Predictions of a model fitted to DFT for materials that may not exist (not simulated directly)

Within ML-r²SCAN+rVV10, monolayer WSi2N4 on RuO2(110) is found to have an unrelaxed separation energy per unit area of 0.41 J m-2.
a HfTe3(001)/cubic SrZrO3(100) Schottky contact was studied in ML-r²SCAN+rVV10 with HSE06 band edges (remark: this method failed a lab check), where its Schottky barrier to the conduction band equals 3.75 eV.